Approximate values from a learned model (not first-principles results)

[ML-r²SCAN] iron selenide (space group P63/mmc, No. 194), (0001) surface plane: surface energy γ = 0.48 J/m^2
[ML-GGA-PBEsol] InGe2 (space group C2/m), (11-1) surface: surface energy γ = 0.64 J/m^2